Machine-learning estimates, not calculations

[ML-predicted r2SCAN+rVV10] CrO2(110) (P4_2/mnm) on a CoGe2(110) (Cmce) substrate: interfacial work of separation = 2.01 J/m²
[ML-predicted r2SCAN+rVV10] Nb3Te(110) (Pm-3n) on a Nb2AlC(0001) (P6_3/mmc) substrate: interfacial work of separation = 4.5 J/m²
[ML-predicted r2SCAN+rVV10] P21/m MoTe2(001) on Pn-3m Ag2O(110) (remark: this method failed a lab check: work of separation): interfacial work of separation = 0.81 J/m²
[ML-predicted r2SCAN+rVV10] YGe3(010) (Cmcm) on a TaMoN(001) (P4/nmm) substrate: interfacial work of separation = 1.82 J/m²